Estimates for ideal, clean interfaces

HfIr₃(100)/Pd₄Se(001) was studied in surrogate r2SCAN+rVV10, where its W_sep equals 4.7 J m⁻².
AuZn(110)/LaMg₂(110) was studied in surrogate r2SCAN+rVV10, where its W_sep equals 2.6 J m⁻².
Within surrogate r2SCAN+rVV10, Ta₂N(112̄1̄)/MoB₂(101̄1) is found to have a W_sep of 4.55 J m⁻².
Al(111) on diamond-structured C(110) was studied in surrogate r2SCAN+rVV10 (remark: this method failed its lab check), where its W_sep equals 3.53 J m⁻².
NdGa₂(0001)/Ru(101̄1) was studied in surrogate r2SCAN+rVV10, where its W_sep equals 4.16 J m⁻².
P-3m1 Sb2Te(0001) on P63/mmc Li3P(0001) was studied in surrogate r2SCAN+rVV10 (remark: this method failed a lab check: work of separation), where its W_sep equals 0.48 J m⁻².
Within surrogate r2SCAN+rVV10, BaSnO₃(110)/Cs₂PtCl₆(110) is found to have a W_sep of 0.32 J m⁻².
Within surrogate r2SCAN+rVV10, Ce(001) on Ta₃N₅(011) (remark: this method failed its lab check) is found to have a W_sep of 2.95 J m⁻².